SrZrP2O8 (space group R-3m) by an ML model of an optimally tuned hybrid with spin-orbit coupling => estimated energy gap 7.38 eV
K2BeF4 (potassium fluoroberyllate) (space group Pnma) by ML-DFT-HSE06 => estimated energy gap 9.63 eV
PtTe7Se32 (space group P1) by ML-DFT-HSE06 => estimated energy gap 1.05 eV
NaScP2O6 (space group P-31c) by ML-DFT-HSE06 => estimated energy gap 6.28 eV
RuPuSe3S9 (space group P-3m1) by ML-DFT-HSE06 => estimated energy gap 0.45 eV
Bi2PdFeZr2 (space group I-42d) by ML-DFT-HSE06 => estimated energy gap 1.08 eV
K2Ba2Na2MgZnSb4 (space group P1) by ML-evGW0 => estimated energy gap 1.75 eV
ordered Cs0.4K0.6H (space group C2/m) by ML-DFT-HSE06 => estimated energy gap 3.82 eV